| crystal | space group | system | functional | remark | result |
|---|---|---|---|---|---|
| SrY2ThTe6 | I422 | - | ML-r2SCAN+rVV10 | - | E_f -1.6 eV atom⁻¹ |
| BaCa2Ag2 | Cmc21 | (110) surface | ML-r2SCAN+rVV10 | - | γ_surf 0.6 J m-2 |
| AlCa₃Na₃P₄ | #186 | - | ML-r2SCAN | - | bulk modulus B 43 GPa |
| a-SiO₂/a-HfO₂ (oxide layer: 75% Zr + 25% Pr) | - | - | ML-r2SCAN | a learned potential made the glass; this method failed a lab check; the HfO2 is largely crystalline | ΔVT -0.24 V |
| a-Ti₀.₇Ta₀.₃O₂.₁₅ on top of 4H-SiC | - | - | ML-r2SCAN with hybrid band edges | a learned potential made the glass; this method failed a lab check | conduction-edge offset (barrier for electrons) -0.2 eV |
| GaAs/Si₁₋ₓGeₓ (x = 0.21875) heterojunction (substrate: GaAs(001)) | - | - | ML-HSE06+SOC | this method failed a lab check | band offset VBM(GaAs) − VBM(Si₀.₇₈₁₂₅Ge₀.₂₁₈₇₅) 0.0 eV |
| DyFe₄Te₄ | #65 | - | ML-r2SCAN | - | plasma frequency ωp 1.2 eV |
| NpPuRb₂Se₄ | #10 | - | ML-r2SCAN+rVV10 | - | E_f -1.8 eV atom⁻¹ |
| Mo₃Te₆U | #148 | - | ML-r2SCAN | - | bulk modulus B 46 GPa |
| SSc₂Se₂ | #12 | Rhᵢ | an ML model of the study of a defect (r2SCAN, against HSE06's band edges) | further charges may be stable | formation energy of the defect with the Fermi level at mid-gap, under growth conditions that favour it 1.1 eV |
| O₆SnTi₂ | #60 | - | ML-HSE06 | - | total (electronic + ionic) dielectric constant 35 |
| PbHfO₃/SrZrₓSn₁₋ₓO₃ (x = 0.5) heterojunction (substrate: SrTiO₃(001)) | - | - | an ML model of a dielectric-dependent hybrid+SOC | this method failed a lab check | band offset VBM(PbHfO₃) − VBM(SrZr₀.₅Sn₀.₅O₃) 1.5 eV |
| SbSc₂Sn (130) | #63 | - | ML-PBEsol | - | E_vac − EF 4.2 eV |
| amorphous Si₂₄.₆Al₁₀.₅O₆₄.₉ | - | - | ML-r2SCAN+rVV10 | a learned potential made the glass | mass density ρm 2.4 g cm⁻³ |
| AsTm | #225 | - | ML-r2SCAN | - | E_f -1.8 eV atom⁻¹ |
| amorphous Si₂₄.₂B₆.₇W₂.₇O₆₆.₄ | - | - | ML-r2SCAN with HSE06's shift | a learned potential made the glass; this method failed a lab check | predicted optical band gap (Tauc) 5.4 eV |
| Sc₆SeTe₂ | #62 | - | ML-r2SCAN+rVV10 | - | bulk modulus B 78 GPa |
| Ge₁₄Ir₁₄Nb₃Y₇Zn (0001) | #164 | - | ML-PBEsol | - | E_vac − EF 4.6 eV |
| Ir host with Zr solute at T = 600 K | - | - | ML-r2SCAN | - | grain boundary segregation free energy -0.8 eV |
| Si₁₋ₓGeₓ (x = 0.75)/Si₁₋ₓGeₓ (x = 0.5625) heterojunction (substrate: Si₀.₀₃₁₂₅Ge₀.₉₆₈₇₅(110)) | - | - | ML-HSE06+SOC | this method failed a lab check | band offset CBM(Si₀.₄₃₇₅Ge₀.₅₆₂₅) − CBM(Si₀.₂₅Ge₀.₇₅) -0.1 eV |
| amorphous Si₂₃.₉Na₁₂.₁Al₂.₄Ca₂O₅₉.₅ | - | - | ML-r2SCAN | a learned potential made the glass | static relative permittivity 5.8 |
| CuMgSiO4 | P42/m | - | ML-HSE06 | - | predicted band gap Eg 3.8 eV |
| Ga₃N₁₀Sc₃W₂ | #69 | - | ML-r2SCAN | without LO-TO splitting | maximum zone-center phonon frequency (no LO-TO splitting) 903 cm⁻¹ |
| Al0.625Ga0.375As0.25Sb0.75/Hg0.4375Zn0.125Mg0.4375S0.75Te0.25 on InP(110) | - | - | ML-HSE06+SOC | this method failed a lab check | band offset CBM(Hg₀.₄₃₇₅Zn₀.₁₂₅Mg₀.₄₃₇₅S₀.₇₅Te₀.₂₅) − CBM(Al₀.₆₂₅Ga₀.₃₇₅As₀.₂₅Sb₀.₇₅) -0.8 eV |